Compound & Space group & System & Method & Remark & Result \\
\hline
BAs (110) covered by V$_2$Ga$_5$ & - & - & ML-r²SCAN & - & interfacial energy 1.4 J/m2 \\
Ge12H8N2O4Se & C2/c & - & ML-r2SCAN+rVV10 & - & m$_e$* 1.0 mₑ \\
La$_4$NSe$_2$S & P2/m & (101) facet & ML-r²SCAN & - & surface energy γ 0.7 J/m2 \\
a-Al$_{0.54}$Mg$_{0.32}$Sc$_{0.08}$Si$_{0.06}$O$_{1.37}$ & - & - & ML-HSE & a learned potential made the glass & estimated gap with tail states 5.1 eV \\
BaSrAg2Bi2 & P-3m1 & - & ML-r2SCAN+rVV10 & - & E$_{form}$ -0.8 eV per atom \\
Pm-3m SrMg (110) on P6$_3$/mmc SrCuAs (0001) & - & - & ML-r2SCAN+rVV10 with HSE06 band edges & this method failed a lab check & electron Schottky barrier 0.6 eV \\
Tl$_3$AsSe$_4$ & Pnma & (010) facet, from the bulk band edges & ML-r2SCAN+rVV10 & - & valence band maximum below the vacuum level 4.9 eV \\
amorphous S36As6Se58 & - & - & ML-r2SCAN+D3 & a learned potential made the glass & formation energy per atom 0.1 eV per atom \\
Pb4LaAgSe6 & I41/amd & neutral Se vacancy, Se-rich & ML-r2SCAN+rVV10 & - & formation energy 2.3 eV \\
Cd$_4$O$_3$ & I-43m & - & ML-r2SCAN+rVV10 & - & estimated band-gap energy 0.0 eV \\
amorphous As33Si30Se30Te7 & - & - & an ML model of a learned potential & - & ρ 3.7 g cm⁻³ \\
crystalline W$_3$Ir/amorphous HfO$_2$, with 2 O/nm² at the interface & - & - & ML-r²SCAN & a learned potential made the glass; this method failed a lab check & effective work function (EWF) 4.3 eV \\
I4/m Hf5Te4(110) on Ibam SiS2(010) & - & - & ML-r2SCAN+rVV10 & this method failed a lab check & work of interfacial separation 0.3 J/m2 \\
BN & P6$_3$/mmc & $\mathrm{Be_{B}}$ & ML-HSE & further charges may be stable & (0/−1) CTL above the VBM 0.7 eV \\
β-Ga$_2$O$_3$/β-(Al$_{0.75}$In$_{0.25}$)$_2$O$_3$, strained to β-Al$_{1.5}$In$_{0.5}$O$_3$ (001) & - & - & an ML model of a dielectric-dependent hybrid+SOC & this method failed a lab check & ΔE$_v$ (β-Ga$_2$O$_3$ relative to β-Al$_{1.5}$In$_{0.5}$O$_3$) 0.3 eV \\
BaMg$_2$O$_3$ & Cmc2$_1$ & - & ML-HSE & - & estimated band-gap energy 5.0 eV \\
P-3m1 SrMg$_2$Bi$_2$ (0001)/Immm CsO (010), lattice match 2 & - & - & ML-r2SCAN+rVV10 with HSE06 band edges & - & ΔE$_v$ (SrMg$_2$Bi$_2$ relative to CsO) 1.7 eV \\
KRhTe2 & P-3m1 & - & ML-r2SCAN+rVV10 & - & estimated band-gap energy 0.6 eV \\
LiSr$_2$PH$_2$ & Pnma & (101) facet, from the bulk band edges & ML-r²SCAN & - & valence band maximum below the vacuum level 3.0 eV \\
β-Al$_{0.25}$In$_{0.25}$Ga$_{1.5}$O$_3$/β-Al$_{0.75}$In$_{0.5}$Ga$_{0.75}$O$_3$, strained to β-Al$_{0.25}$Ga$_{1.75}$O$_3$ (010) & - & - & an ML model of a dielectric-dependent hybrid+SOC & this method failed a lab check & ΔE$_v$ (β-Al$_{0.25}$In$_{0.25}$Ga$_{1.5}$O$_3$ relative to β-Al$_{0.75}$In$_{0.5}$Ga$_{0.75}$O$_3$) 0.0 eV \\
AlGeP & P3m1 & Se on P's site & ML-HSE & further charges may be stable & (+1/0) CTL above the VBM 1.3 eV \\
a-SiSrO$_x$N$_y$ (Si:Sr = 52:48, O:N = 60:40) & - & - & ML-r²SCAN & a learned potential made the glass & formation energy per atom -2.3 eV per atom \\
NaGe$_2$Se$_4$ & P-3m1 & - & ML-r2SCAN+rVV10 & - & estimated band-gap energy 0.0 eV \\
Mn3B2 & P4/mbm & (001) surface & ML-r²SCAN & - & surface energy γ 2.7 J/m2 \\